Ni-Cu-Ir-Sn compound NiCuIr3Sn2 (space group P63/mmc); ML-DFT (r2SCAN); real part of the dielectric function at 633 nm -3.0